crystal, space group, case, theory, remark, result
Na3Sc(PO4)2, "P2/m, No. 10", -, ML-r²SCAN, -, shear modulus G 41.5 GPa
Ba4Sr2Sn5Ru5Pb4O30, Pm, (102) surface, ML-r²SCAN, -, surface energy per unit area 1.10 J/m2
C12H10AgN6Au2, "C2/c, No. 15", -, ML-r2SCAN+rVV10, -, effective mass of a hole (m*_h) 3.4 m₀
Al0.125Ga0.875As0.375Sb0.625–AlP1−xSbx (x = 0.25) heterointerface on Ge(110), -, -, ML-HSE06 + spin-orbit coupling, this method failed a lab check, band offset CBM(AlP0.75Sb0.25) − CBM(Al0.125Ga0.875As0.375Sb0.625) -0.16 eV